The numbers that follow are not calculations or measurements: all are machine-learned estimates of what the specified method would give. Some random noise has been added.

Within the surrogate r2SCAN approximation, the relaxed adhesion energy (work per area to split the interface, minimized over which surface keeps the impurity) for niobium (110) on lanthanum scandate (010) with 4.6e14 atoms/cm² of F trapped beneath the film (remark: not checked against measurements) takes the value about 1.8 J/m².
Modelling a single Li interstitial at the interface between HfZn2 (relaxed from COD 7221109) and silicon (001) (remark: an idealized interface) with surrogate r2SCAN, one finds that the segregation energy per dopant atom is -0.5 eV.
If you need the E_bind for neutral defects (isolated defects minus complex) for O on C's site next to P on C's site in 4H-SiC (P63mc), surrogate HSE06 gives 1.0 eV.
The surrogate HSE06 prediction for the pairing energy (isolated defects minus complex) for neutral pair from neutral constituents of a Mo–S defect pair (Mo_{Al}–S_{i}) in corundum (aluminum(III) oxide) is 2.4 eV.
With exchange and correlation described by surrogate r2SCAN, the impurity-modified work of separation for rhodium (001)/magnesium gallate (001) with 2.9e14 atoms/cm² of Cl between film and substrate (remark: not checked against measurements) is 0.0 J/m².
The surrogate HSE06 pair binding energy (energy cost of separating the pair) for neutral defects for a Fe atom occupying a Si lattice site complexed with a Fe interstitial defect in zinc-blende Si0.5Ge0.5 (No. 216, ordered mixed crystal) is 2.0 eV.
Turning to the zinc-gold pair (Zn_i–Au_Si) in Si, the surrogate HSE06 association energy for neutral defects (isolated defects minus complex) amounts to 2.3 eV.
The predicted binding energy (positive if they attract) (between neutral defects) for the Oᵢ–Coᵢ complex in zinc-blende SiGe (ordered alloy structure), using surrogate HSE06, is 0.9 eV.
